Crystal  Method  Remark  Result
In0.625Al0.375As0.4375P0.5625/In0.5625Al0.0625Ga0.375As0.625P0.375 on GaAs(001)  ML-HSE06+SOC  this method failed a lab check  valence band offset (In0.625Al0.375As0.4375P0.5625 relative to In0.5625Al0.0625Ga0.375As0.625P0.375) -0.3 eV
Ge0.875Si0.125/In0.1875Al0.8125As0.5625P0.4375, pseudomorphic on Ge(110)  ML-HSE06+SOC  this method failed a lab check  valence band offset (Si0.125Ge0.875 relative to In0.1875Al0.8125As0.5625P0.4375) 1.2 eV
ZnO/Al0.8125In0.1875N, pseudomorphic on GaN(0001)  ML-HSE06+SOC  this method failed a lab check  valence band offset (ZnO relative to In0.1875Al0.8125N) 0.4 eV
ZnSe/ZnTe0.1875Se0.8125, pseudomorphic on AlAs(001)  ML-HSE06+SOC  this method failed a lab check  valence band offset (ZnSe relative to ZnSe0.8125Te0.1875) -0.4 eV
Zn0.5Cd0.5S/Al0.25Ga0.75As0.5625Sb0.4375 on In0.6875Al0.3125P(001)  ML-HSE06+SOC  this method failed a lab check  valence band offset (Zn0.5Cd0.5S relative to Al0.25Ga0.75As0.5625Sb0.4375) -1.8 eV
In0.125Ga0.875As0.5P0.5/GaAs, pseudomorphic on GaAs(001)  ML-HSE06+SOC  this method failed a lab check  valence band offset (In0.125Ga0.875As0.5P0.5 relative to GaAs) -0.2 eV
AlAs0.125P0.875/GaSb on GaSb(001)  ML-HSE06+SOC  this method failed a lab check  valence band offset (AlAs0.125P0.875 relative to GaSb) -1.0 eV
Sn0.0625Ge0.9375/Al0.9375In0.0625P, pseudomorphic on Si0.25Ge0.75(001)  ML-HSE06+SOC  this method failed a lab check  valence band offset (Ge0.9375Sn0.0625 relative to In0.0625Al0.9375P) 1.7 eV
Ge0.5Si0.5/Ge0.3125Si0.6875, pseudomorphic on Si(001)  ML-HSE06+SOC  this method failed a lab check  valence band offset (Si0.5Ge0.5 relative to Si0.6875Ge0.3125) 0.2 eV
GaAs0.0625Sb0.9375/Al0.375Ga0.625As0.75P0.25 on AlAs0.3125P0.6875(001)  ML-HSE06+SOC  this method failed a lab check  valence band offset (GaAs0.0625Sb0.9375 relative to Al0.375Ga0.625As0.75P0.25) 1.5 eV
In0.8125Ga0.1875As0.375P0.625/Zn0.875Cd0.125S0.5Se0.375Te0.125, pseudomorphic on InP(001)  ML-HSE06+SOC  this method failed a lab check  valence band offset (In0.8125Ga0.1875As0.375P0.625 relative to Zn0.875Cd0.125S0.5Se0.375Te0.125) 0.4 eV
In0.3125Al0.6875As0.5P0.5/In0.4375Ga0.5625As0.8125P0.1875 on Al0.6875Ga0.3125As(001)  ML-HSE06+SOC  this method failed a lab check  valence band offset (In0.3125Al0.6875As0.5P0.5 relative to In0.4375Ga0.5625As0.8125P0.1875) -0.6 eV
In0.1875Al0.125Ga0.6875As0.5P0.5/Ga0.375Al0.625As, pseudomorphic on GaAs(001)  ML-HSE06+SOC  this method failed a lab check  valence band offset (In0.1875Al0.125Ga0.6875As0.5P0.5 relative to Al0.625Ga0.375As) 0.1 eV
Cd0.75Hg0.25Se/ZnS0.125Se0.3125Te0.5625, pseudomorphic on ZnTe(001)  ML-HSE06+SOC  this method failed a lab check  valence band offset (Hg0.25Cd0.75Se relative to ZnS0.125Se0.3125Te0.5625) -0.4 eV
In0.375Al0.0625Ga0.5625As/InP0.3125As0.6875, pseudomorphic on GaSb(001)  ML-HSE06+SOC  this method failed a lab check  valence band offset (In0.375Al0.0625Ga0.5625As relative to InAs0.6875P0.3125) 0.3 eV
Ge/In0.3125Ga0.6875P on GaP(001)  ML-HSE06+SOC  this method failed a lab check  valence band offset (Ge relative to In0.3125Ga0.6875P) 1.1 eV
Ge0.75Si0.25/Sn0.0625Si0.9375, pseudomorphic on Si0.78125Ge0.21875(001)  ML-HSE06+SOC  this method failed a lab check  valence band offset (Si0.25Ge0.75 relative to Si0.9375Sn0.0625) 0.5 eV
Ge0.375Si0.625/ZnTe0.1875Se0.8125, pseudomorphic on Si(001)  ML-HSE06+SOC  this method failed a lab check  valence band offset (Si0.625Ge0.375 relative to ZnSe0.8125Te0.1875) 0.5 eV
Ga0.1875Al0.8125As/GaSb0.125P0.875, pseudomorphic on AlP0.3125Sb0.6875(001)  ML-HSE06+SOC  this method failed a lab check  valence band offset (Al0.8125Ga0.1875As relative to GaP0.875Sb0.125) -0.4 eV
AlAs0.3125Sb0.6875/InAs0.125P0.875 on InP(110)  ML-HSE06+SOC  this method failed a lab check  valence band offset (AlAs0.3125Sb0.6875 relative to InAs0.125P0.875) 0.6 eV
ZnSe/Al0.9375In0.0625P, pseudomorphic on GaAs(001)  ML-HSE06+SOC  this method failed a lab check  valence band offset (ZnSe relative to In0.0625Al0.9375P) -0.1 eV
GaN/In0.3125Al0.25Ga0.4375N on In0.25Ga0.75N(10−10)  ML-HSE06+SOC  this method failed a lab check  valence band offset (GaN relative to In0.3125Al0.25Ga0.4375N) 0.1 eV
Zn0.875Mg0.125S0.25Te0.75/InP0.5625As0.4375, pseudomorphic on InP(110)  ML-HSE06+SOC  this method failed a lab check  valence band offset (Zn0.875Mg0.125S0.25Te0.75 relative to InAs0.4375P0.5625) -0.1 eV
GaAs0.375P0.5Sb0.125/Ga0.4375Al0.5625As, pseudomorphic on GaAs(001)  ML-HSE06+SOC  this method failed a lab check  valence band offset (GaAs0.375P0.5Sb0.125 relative to Al0.5625Ga0.4375As) 0.3 eV
InSb0.1875As0.8125/Ga0.1875Al0.8125As, pseudomorphic on InAs0.75Sb0.25(001)  ML-HSE06+SOC  this method failed a lab check  valence band offset (InAs0.8125Sb0.1875 relative to Al0.8125Ga0.1875As) 0.2 eV
In0.3125Ga0.6875As0.25Sb0.75/Al0.5In0.5As, pseudomorphic on In0.375Ga0.625As(110)  ML-HSE06+SOC  this method failed a lab check  valence band offset (In0.3125Ga0.6875As0.25Sb0.75 relative to In0.5Al0.5As) 1.1 eV
GaSb/Al0.875In0.125As, pseudomorphic on GaAs(110)  ML-HSE06+SOC  this method failed a lab check  valence band offset (GaSb relative to In0.125Al0.875As) 1.6 eV
In0.0625Ga0.9375As0.75P0.25/Al0.4375In0.5625As, pseudomorphic on InP(001)  ML-HSE06+SOC  this method failed a lab check  valence band offset (In0.0625Ga0.9375As0.75P0.25 relative to In0.5625Al0.4375As) 0.3 eV
In0.5Al0.5As0.875P0.125/Al0.5Ga0.5Sb on GaSb(001)  ML-HSE06+SOC  this method failed a lab check  valence band offset (In0.5Al0.5As0.875P0.125 relative to Al0.5Ga0.5Sb) -0.5 eV
InSb0.125As0.875/Al0.25In0.75As, pseudomorphic on InP(001)  ML-HSE06+SOC  this method failed a lab check  valence band offset (InAs0.875Sb0.125 relative to In0.75Al0.25As) 0.4 eV
GaP0.875As0.125/Al0.375Ga0.625As0.5625P0.4375, pseudomorphic on GaP(001)  ML-HSE06+SOC  this method failed a lab check  valence band offset (GaAs0.125P0.875 relative to Al0.375Ga0.625As0.5625P0.4375) -0.1 eV
GaP0.4375As0.5625/In0.5625Al0.4375As0.0625P0.9375, pseudomorphic on GaAs(001)  ML-HSE06+SOC  this method failed a lab check  valence band offset (GaAs0.5625P0.4375 relative to In0.5625Al0.4375As0.0625P0.9375) 0.5 eV